Values estimated by a neural network for materials that may not exist (not simulated directly)

## Ag3Al4 (R-3)
ML-DFT (r2SCAN) results
Young's modulus: 83 GPa

## TmMg6Ge6 (Amm2)
ML-DFT (r2SCAN) results
Young's modulus: 77 GPa

## Pd2MgCa2 (P4/mbm)
ML-DFT (r2SCAN) results
Young's modulus: 66 GPa

## Sc3LaSe6 (P21/m)
ML-DFT (r2SCAN) results
Young's modulus: 84 GPa